compound & theory & remark & estimated Tauc bandgap Eg [eV] \\
\hline
SnAlGeSe glass (atomic ratio Sn:Al:Ge:Se = 26:5:37:32) & ML-r2SCAN with HSE06's shift & a learned potential made the glass; this method failed a lab check & 0.47 \\